Rough figures, taken from calculations and perturbed at random.

Evaluating the hole barrier height for cubic Ir(111) deposited on palmierite-type Sr3V2O8(0001) (remark: this method failed a lab check: a barrier's change between two metals on one substrate) with approximate r²SCAN+rVV10 with HSE06 band edges gives 4.19 eV.
Going by approximate HSE06, the pair binding energy (N_O⁺⁵ + Y_Zr⁺¹ -> (N_O–Y_Zr)⁺⁶, positive = bound) for the Y_Zr-N_O associate in m-ZrO2 (remark: N_O–Y_Zr(+6) has rearranged away from the named sites; the host may rearrange around N_O–Y_Zr(+6); N_O–Y_Zr(+6) may not be converged; the host may rearrange around Y_Zr(+1)) should be about 1.40 eV.
In the case of the V_In-Sn_Ga associate in monoclinic Ga1 In1 O4 Zn1 (P2/m, ordered alloy structure) (remark: Sn_Ga–v_In(+2) can rearrange into a lower defect; the host may rearrange around Sn_Ga–v_In(+2); a lower state of Sn_Ga–v_In(+2) may be missing; Sn_Ga–v_In can rearrange into a lower defect; the host may rearrange around v_In(0)), the pair binding energy (Fermi energy at the valence band edge, positive = bound) from approximate HSE06 is about 1.32 eV.
What does approximate PBE0 give for the metastable (-3/-2) charge transition level above the VBM of the Ba_Hf-Al_Hf associate in monoclinic HfO2 (P21/c)? 2.6 eV.
Going by approximate r²SCAN (Ansatz, on a learned potential's structure, mesh ang: 32), the average segregation energy per defect for the W Σ3(112) GB with interstitial F (site 1), interstitial Si (site 3) and substitutional S (tight site) in a 3× supercell should be -0.2 eV.
Approximate HSE06 with spin–orbit coupling predicts the valence-band offset (first layer minus the second layer) for GaAs/Al0.9375Ga0.0625As0.3125P0.6875 on GaAs(001) to be 0.64 eV.
The approximate HSE06 functional places the pair binding energy (Fermi level at the host's own trapped hole's level, positive = bound) for the Ti_Zr-La_Zr associate in m-ZrO2 (remark: the host may rearrange around La_Zr–Ti_Zr(+2); the host may rearrange around La_Zr(+2); the host may rearrange around Ti_Zr(+2)) at about 0.58 eV.
Property: shift in band alignment of In0.5Ga0.5As with respect to InP; system: N replacing As or P at the interface of In0.5Ga0.5As grown on InP(001) (1.43×10¹⁴ cm⁻²); approximate r2SCAN value: -0.01 eV.
The short answer is that the approximate HSE06 pair binding energy (F_O⁻¹ + V_Si⁻² -> (F_O–V_Si)⁻³, positive = bound) for F on O's site next to a vacancy of Si in α-quartz SiO2 (P3221) (remark: F_O–v_Si(-3) may not be converged; the host may rearrange around v_Si(-2)) is about 6.1 eV.
The value we adopt for the approximate r2SCAN metastable (+1/+2) charge transition level above the VBM of the H_i-Zr_Al associate in Al1 N1 is about 3.1 eV.
Going by approximate r2SCAN, the (-1/0) charge transition level above the VBM for the Re_W-C_S associate in 2H-WS2 should be about 0.6 eV.
This section concerns the O_i-P_Si associate in zincblende SiGe (F-43m, ordered alloy structure) (remark: P_Si–O_i(+1) can rearrange into a lower defect; P_Si(+1) can rearrange into a lower defect), whose pair binding energy (neutral defects, positive = bound) in approximate HSE06 is about 0.1 eV.
If you need the metastable (+2/+3) charge transition level above the VBM for the V_O-N_O associate in C-type Y2O3, approximate HSE06 gives about 1.40 eV.
In this work, the Gibbs energy of GB segregation for the Al(Tc) alloy at 450 K at the approximate r2SCAN level is about -0.25 eV.
For the pair binding energy (Fermi level at the host's own trapped hole's level, positive = bound) for Si on In's site next to interstitial H in bixbyite In2O3 (Ia-3), the approximate HSE06 value is 0.85 eV.
